Compound & Symmetry & Theory & Estimated VBM–CBM gap [eV] \\
\hline
InRhO$_{3}$ & R32, No. 155 & ML-HSE06 & 2.6 \\
Rb8SnGe3AsPb3 & I-4 & ML-evGW0 & 1.4 \\
In$_{2}$NbO$_{5}$ & Pc, No. 7 & an ML model of an optimally tuned hybrid with spin-orbit coupling & 2.6 \\
TiBiWSe$_{6}$ & P$\bar{3}$m1, No. 164 & ML-HSE06 & 0.0 \\
CsAgYBr$_{6}$ & C2, No. 5 & ML-HSE06 & 1.3 \\
Cs$_{2}$NiTaSe$_{4}$ & P$\bar{4}$2m, No. 111 & ML-HSE06 & 2.2 \\
Rb$_{2}$CdGeAu$_{2}$Se$_{6}$ & C2/c, No. 15 & ML-G0W0 with spin-orbit coupling & 2.6 \\
SrEu$_{2}$BeO$_{5}$ & Pna2$_{1}$, No. 33 & ML-HSE06 & 3.0 \\